Learned estimates of DFT results (not first-principles results):

Ba4Hf3O10 (I4/mmm) | ML-G0W0 with spin-orbit coupling | estimated band gap 5.75 eV